Surrogate-model predictions for possibly hypothetical materials (not simulated directly):

We ran ML-DFT-r2SCAN on Ga2AuIr7 (P-1) and found that its elastic tensor component C66 is 129 GPa.